Estimated by a model fitted to DFT

Calculations on a substitutional As impurity at the Si site complexed with the Fe interstitial in α-quartz silica in P3221, #154 with ML-predicted HSE (remark: shallow levels aren't counted) yield an acceptor ionization energy (0/−) of 5.84 eV.
With estimated HSE, we obtain for a N substitutional complexed with an O substitutional in diamond (carbon) (remark: shallow levels aren't counted) an acceptor ionization energy (0/−) of 3.42 eV.
Calculations on a substitutional O impurity at the Si site complexed with a substitutional Sn impurity at the Si site in zincblende Si0.5Ge0.5 (ordered mixed crystal) with estimated HSE (remark: shallow levels aren't counted) yield a (0/−) defect level below the bottom of the conduction band of 0.1 eV.
Calculations on interstitial C diffusion in zinc oxide (doubly negative) with ML-estimated HSE yield a migration barrier of 1.63 eV.
With ML-predicted HSE, we obtain for I on Te's site next to a vacancy of Te in zinc-blende CdTe in F-43m a pairing energy (I_Te^+ + v_Te^2+ ⇌ (I_Te-v_Te)^3+, positive means attraction) of -0.44 eV.
With ML-HSE, we obtain for Se on As's site next to W on Ga's site in zinc-blende GaAs in F-43m a pairing energy (Se_As^+ + W_Ga^0 ⇌ (Se_As-W_Ga)^+, positive means attraction) of 0.33 eV.
Calculations on a substitutional Al impurity at the Si site complexed with a substitutional Sn impurity at the Si site in hafnium silicate in I41/amd, #141 with ML-predicted HSE yield a pairing energy (Al_Si^+ + Sn_Si^+ ⇌ (Al_Si-Sn_Si)^2+, positive means attraction) of 0.1 eV.
With surrogate HSE, we obtain for a substitutional As impurity at the Si site complexed with a substitutional Mg impurity at the C site in 4H-silicon carbide in P63mc, #186 a pairing energy (As_Si^+ + Mg_C^2- ⇌ (As_Si-Mg_C)^-, positive means attraction) of 1.78 eV.